In place of calculations or measurements, all entries below give a machine-learned model's estimate of what the named method would yield. Some random noise has been added.

Note on Nb on Ge's site next to interstitial Ru in rutile GeO2 (P42/mnm): E$_{b}$ (energy cost of separating the pair) for neutral defects with surrogate HSE06 hybrid DFT is about 0.37 eV.
The surrogate r²SCAN+rVV10 functional places the relaxed interfacial work of separation for Pd(111) on Al-terminated LiAlO2(101) with 0.38 ML of B between them (remark: this method failed a lab check: a work of adhesion's change between two substrates) at 1.14 J/m².
The value we adopt for the surrogate r²SCAN+rVV10 interfacial work of separation (both surfaces relaxed, impurity retained by the one that binds it more strongly) of Ag(001) on CaF2(111) with 9.0 Cl atoms per square nanometre where the two meet (remark: this method failed a lab check: a work of adhesion's change between two substrates) is 0.3 J/m².
Surrogate r2SCAN meta-GGA puts the dopant segregation energy (best interface site relative to the semiconductor interior, negative if the interface is preferred) for the In_Si substitutional defect at the interface that Si(110) forms with Ga (remark: an idealized interface) at -0.8 eV.
Within surrogate r²SCAN+rVV10, the film-substrate work of separation (including relaxation, with the impurity remaining on the surface where it is more stable) for a film of W(110) on B-terminated Mo2B(001) with Zr at 4.9 atoms per nm² at the interface (remark: this method has passed no lab check, and failed one on pairs that react) comes to 2.69 J/m².
For the complex formed by carbon substituting for aluminum and a sulfur interstitial in zinc-blende aluminium arsenide (F-43m), we find the surrogate HSE06 hybrid DFT binding energy Eb (neutral pair from neutral constituents, energy released on pairing) to be 1.9 eV.
When Mo at an interstitial site at the interface of Nb3Ge (A15) on Si(111) (remark: an idealized interface) is treated with surrogate r2SCAN meta-GGA, the dopant segregation energy (positive if the dopant prefers the semiconductor interior to every interface site) is -2.9 eV.
If surrogate HSE06 hybrid DFT is used for the first-neighbour pair formed by the Y_W substitutional defect and an extra Ti atom on the monolayer in ML WS2, the resulting neutral-state binding energy is about 2.61 eV.
Here the bulk-to-interface transfer energy (dopant energy at the best interface site minus that in the semiconductor) for Ge occupying one Si site at the interface between BaSi6 (relaxed from COD 8103027) and Si(001) (remark: an idealized interface) is given by surrogate r2SCAN meta-GGA as -0.6 eV.
For a layer of W(110) on a substrate of LaOBr(001) with B at 0.42 monolayer coverage sandwiched between them (remark: this method failed a lab check: a work of adhesion's change between two substrates), the work of separation expected from surrogate r²SCAN+rVV10 is 0.3 J/m².
The solute segregation energy (energy with the dopant at its preferred interface site less that with it in the semiconductor) for the Al_Si substitutional defect at the interface that Si(001) forms with LaSn3 (remark: an idealized interface), according to surrogate r2SCAN meta-GGA, is -1.44 eV.
What does surrogate r²SCAN+rVV10 give for the relaxed work of separation (cost per unit area of detaching the film, with the impurity on the more favourable face) of Cr(110) deposited over 6.6 S atoms per square nanometre on Pd2Si(11-21) (remark: this method has passed no lab check, and failed one on pairs that react)? 1.0 J/m².
For reference, the surrogate HSE06 hybrid DFT pairing energy for neutral pair from neutral constituents (positive means attraction) for vanadium on Be's site next to interstitial Li in wurtzite BeO (P63mc) is about 0.8 eV.
Surrogate r2SCAN meta-GGA | the Pd(001)/NbN(001) stack with an amount of C equivalent to 3/4 ML between the layers (remark: not checked against measurements) | work of adhesion (energy per area to part the interface into relaxed surfaces, leaving the impurity where the energy is lower) | 1.1 J/m²
Property: pairing energy (isolated defects minus complex) for neutral defects; system: the Ni_i–Mo_Ge complex in Ge; surrogate HSE06 hybrid DFT value: 1.2 eV.
In surrogate HSE06 hybrid DFT, the binding energy (positive = bound) for neutral pair from neutral constituents associated with the Ni<sub>i</sub>-Hf<sub>Si</sub> associate in zinc-blende SiGe (ordered mixed crystal) is 0.53 eV.
